formula, functional, remark, work of separation [J/m^2]
monoclinic XeF4(10-2)/cubic MgO(100) interface, ML-r²SCAN+rVV10, this method failed a lab check, 0.58
"hexagonal CdSe(10-10)/orthorhombic MoO3(100) interface, fit 2", ML-r²SCAN+rVV10, this method failed a lab check, 0.21
hexagonal ThNi2(10-10)/hexagonal Ti2AlN(0001) interface, ML-r²SCAN+rVV10, this method failed a lab check, 5.45
I41/a SrZnF4(001) on P63mc GaN(11-20), ML-r²SCAN+rVV10, this method failed a lab check, 2.00
"P4/nmm LaOBr(001) on Pnma Sr2Si(010), fit 3", ML-r²SCAN+rVV10, this method failed a lab check, 0.37
tetragonal LaSF(001)/rhombohedral InGaZnO4(11-20) interface, ML-r²SCAN+rVV10, this method failed a lab check, 0.97
Fm-3m Cu(100) on F-43m BeSe(100), ML-r²SCAN+rVV10, this method failed a lab check, 1.30
orthorhombic Ca2Ge(100)/W(100) (Im-3m) interface, ML-r²SCAN+rVV10, this method failed a lab check, 2.40
I4/mmm WSi2(001) on Fm-3m NiO(100), ML-r²SCAN+rVV10, this method failed a lab check, 2.31
cubic BaS(100)/cubic RbHgF3(100) interface, ML-r²SCAN+rVV10, this method failed a lab check, 1.53
orthorhombic As2O5(110)/hexagonal CuScO2(10-10) interface, ML-r²SCAN+rVV10, this method failed a lab check, 1.14
cubic MgTe2(100)/tetragonal CuAlTe2(110) interface, ML-r²SCAN+rVV10, this method failed a lab check, 0.41
tetragonal AgTaF6(102)/tetragonal AlInP2(100) [zincblende (110)] interface, ML-r²SCAN+rVV10, this method failed a lab check, 1.05
tetragonal Y2Ge2O7(100)/trigonal Ge2Sb2Te5(0001) interface, ML-r²SCAN+rVV10, this method failed a lab check, 0.28
cubic NaCl(100)/rhombohedral Cr2O3(10-11) interface, ML-r²SCAN+rVV10, this method failed a lab check, 0.72
cubic Cu(111)/orthorhombic Cu3AsS4(010) interface, ML-r²SCAN+rVV10, this method failed a lab check, 1.64
Fm-3m Pt(110) on Cmc21 ZrGeTe4(010), ML-r²SCAN+rVV10, this method failed a lab check, 1.90
orthorhombic InS(100)/tetragonal ZrO2(100) interface, ML-r²SCAN+rVV10, this method failed a lab check, 0.43
orthorhombic AuSn4(001)/tetragonal FeGa3(111) interface, ML-r²SCAN+rVV10, this method failed a lab check, 1.70
Pnma NiGe(001) on Fm-3m BaTe(100), ML-r²SCAN+rVV10, this method failed a lab check, 0.78
Fm-3m Rb2TeCl6(111) on I4/mmm Sr2TiO4(001), ML-r²SCAN+rVV10, this method failed a lab check, 0.34
hexagonal Mg(10-10)/monoclinic AlGa3N4(010) [wurtzite (11-20)] interface, ML-r²SCAN+rVV10, this method failed a lab check, 1.74
P63/mmc Cr2AlC(10-10) on Pn-3m SiC2N4(100), ML-r²SCAN+rVV10, this method failed a lab check, 1.19
cubic Sc3InN(111)/hexagonal SrAgP(0001) interface, ML-r²SCAN+rVV10, this method failed a lab check, 1.23